Estimated by a model fitted to DFT

* Al(100) on Bi2Te2Se(0001): surrogate r2SCAN+rVV10 (remark: this method failed a lab check: work of separation) work of separation W_sep 0.43 J m-2
* Pd5B2(100) on Pd7Se4(100): surrogate r2SCAN+rVV10 work of separation W_sep 2.78 J m-2
* HoHg(100) on CuAu(001): surrogate r2SCAN+rVV10 work of separation W_sep 3.49 J m-2
* CuAl(001) on ThRh3(100): surrogate r2SCAN+rVV10 work of separation W_sep 5.74 J m-2
* Zr5Te4(110) on Bi2TeO6(010): surrogate r2SCAN+rVV10 (remark: this method failed a lab check: work of separation) work of separation W_sep 2.3 J m-2
* Cd(0001) on CaTe(100): surrogate r2SCAN+rVV10 (remark: this method failed a lab check: work of separation) work of separation W_sep 0.49 J m-2
* Ni3P(110) on KSnAs(10-10): surrogate r2SCAN+rVV10 (remark: this method failed a lab check: work of separation) work of separation W_sep 1.29 J m-2
* LaTaO4(100) on GaP(110): surrogate r2SCAN+rVV10 work of separation W_sep 0.91 J m-2
* P-3m1 NiTe2(0001) on P6/mmm LaCu2(10-10): surrogate r2SCAN+rVV10 work of separation W_sep 1.87 J m-2
* YCuS2(100) on WSe2(0001): surrogate r2SCAN+rVV10 work of separation W_sep 0.27 J m-2
* Y4C5(010) on CdZnTe2(100) [zincblende (110)]: surrogate r2SCAN+rVV10 (remark: this method failed a lab check: work of separation) work of separation W_sep 1.36 J m-2
* AlB2-type YSi2(11-20) on RuAl(100): surrogate r2SCAN+rVV10 work of separation W_sep 5.21 J m-2
* Fm-3m YB12(111) on R-3m Y2C(0001): surrogate r2SCAN+rVV10 work of separation W_sep 4.3 J m-2
* P41212 Ti5Si4(101) on Pm-3n V3Ge(100): surrogate r2SCAN+rVV10 work of separation W_sep 3.89 J m-2
* TiTe2(0001) on MoP(10-10): surrogate r2SCAN+rVV10 work of separation W_sep 0.57 J m-2
* Al(001) on a Re-terminated ReB2(0001) substrate: surrogate r2SCAN+rVV10 (remark: this method has passed no lab check, and failed one on pairs that react) work of separation W_sep 4.53 J m-2
* AuZn(110) on Sr2Nb5O9(001): surrogate r2SCAN+rVV10 work of separation W_sep 1.39 J m-2
* P63/mmc V2AlC(0001) on F-43m GaSb(100): surrogate r2SCAN+rVV10 (remark: this method failed a lab check: work of separation) work of separation W_sep 2.97 J m-2
* MgAu(110) on ZrGe2(010): surrogate r2SCAN+rVV10 work of separation W_sep 2.03 J m-2
* Dy(10-10) on Nb3Si(100): surrogate r2SCAN+rVV10 work of separation W_sep 3.06 J m-2
* Fm-3m TiC(100) on Fd-3m LiGa(110): surrogate r2SCAN+rVV10 work of separation W_sep 1.43 J m-2
* V3B4(001) on RuO2(110): surrogate r2SCAN+rVV10 work of separation W_sep 5.18 J m-2
* Al(110) on LaCuO3(11-20): surrogate r2SCAN+rVV10 work of separation W_sep 4.54 J m-2
* RuAl(110) on BAs(110): surrogate r2SCAN+rVV10 (remark: this method failed a lab check: work of separation) work of separation W_sep 2.87 J m-2